Learned estimates of DFT results for known or invented materials.

crystal, space group, system, method, remark, result
yttrium molybdate (Y2Mo3O12), "Pbcn, no. 60", molybdenum-on-yttrium antisite, ML-r²SCAN with HSE06 band edges, further charges may be stable, E(+1/0) - E_VBM 3.33 eV
LiPdCrO4, P2/m, -, ML-r²SCAN+U, -, conduction-band effective mass 1.60 m0
niobium cobalt telluride (NbCo2Te), "Fm-3m, no. 225", -, ML-r2SCAN, -, ΔE_f 0.06 eV atom⁻¹
niobium cobalt iron antimonide (Nb2Co2FeSb), "I-42d, no. 122", -, ML-r2SCAN, -, B_0 193 GPa
barium zinc titanium nitride (BaZn3TiN4), "Cm, no. 8", -, ML-r2SCAN, -, conduction-band effective mass 1.04 m0
CdSe(0001)/VPt interface, -, -, ML-r²SCAN with HSE06 band edges, this method failed a lab check, n-type Schottky barrier -0.27 eV
La-Rh-Ir compound La4Rh2Ir, "Fdd2, no. 43", -, ML-r2SCAN, -, ΔE_f -0.74 eV atom⁻¹
indium orthoborate (InBO3), "R-3c, no. 167", "indium self-interstitial, under the most favorable growth conditions for the defect", ML-r²SCAN with HSE06 band edges, further charges may be stable, formation energy ΔE_f with the Fermi level at the center of the bandgap 3.33 eV
"PbTiO3/BaZrO3 heterojunction, strained to KTaO3 (001)", -, -, an ML model of a dielectric-dependent hybrid+SOC, this method failed a lab check, VBM of PbTiO3 relative to BaZrO3 1.36 eV
zinc rhodium selenide (ZnRh2Se4), "Fd-3m, no. 227", "manganese dopant on a zinc site, under the most favorable growth conditions for the defect", ML-r²SCAN with HSE06 band edges, further charges may be stable, formation energy ΔE_f with the Fermi level at the center of the bandgap -0.01 eV
Pt3Bi6Ag3GaS3(101) surface, "Fmm2, no. 42", -, ML-RPBE, -, adsorption energy of atomic carbon at the GGA-RPBE level 3.67 eV
In0.875Al0.0625Ga0.0625P/In0.375Ga0.625As0.9375P0.0625 on GaAs(001), -, -, ML-HSE06+SOC, this method failed a lab check, CBM of In0.375Ga0.625As0.9375P0.0625 relative to In0.875Al0.0625Ga0.0625P -0.24 eV
Ag8SbAsPd8(001) surface, "I4/mmm, no. 139", -, ML-r2SCAN, -, electron work function 4.51 eV
ruthenium gallium germanide (Ru3GaGe2), "P2_12_12_1, no. 19", -, ML-r2SCAN, -, B_0 205 GPa
Zn2TeS, "Cm, no. 8", "hydrogen interstitial, under the most favorable growth conditions for the defect", ML-r²SCAN with HSE06 band edges, further charges may be stable, formation energy ΔE_f with the Fermi level at the center of the bandgap 1.99 eV
71SiO2–29TiO2 glass (mol%), -, -, ML-r2SCAN, a learned potential made the glass, DC dielectric constant 6.00